Surrogate-model predictions

Im-3m Ta(110) on C2/m Ni3Sn4(20-1) was studied in ML-r²SCAN+rVV10, where its work of separation W_sep equals 3.32 J m⁻².
C2/m SrBi2O4(100) on R-3m B6As(10-11) was studied in ML-r²SCAN+rVV10, where its work of separation W_sep equals 0.39 J m⁻².
Bi (01-12) [R-3m]/SrPd2 (111) [Fd-3m] was studied in ML-r²SCAN+rVV10, where its work of separation W_sep equals 1.5 J m⁻².
Ru (0001) [P6_3/mmc]/MgBe2N2 (10-11) [P-3m1] was studied in ML-r²SCAN+rVV10 (remark: this method failed a lab check: work of separation), where its work of separation W_sep equals 1.58 J m⁻².
Cmcm HfGe2(010) on Pm-3m Fe4N(111) was studied in ML-r²SCAN+rVV10, where its work of separation W_sep equals 3.89 J m⁻².
Within ML-r²SCAN+rVV10, Zr (0001) [P6_3/mmc]/Hf (10-11) [P6_3/mmc] is found to have a work of separation W_sep of 3.84 J m⁻².
Fm-3m PbSe(110) on Fm-3m Cs2GeF6(110) was studied in ML-r²SCAN+rVV10, where its work of separation W_sep equals 0.33 J m⁻².
Within ML-r²SCAN+rVV10, Hf5Si3 (0001) [P6_3/mcm]/CoGa (111) [Pm-3m] is found to have a work of separation W_sep of 4.54 J m⁻².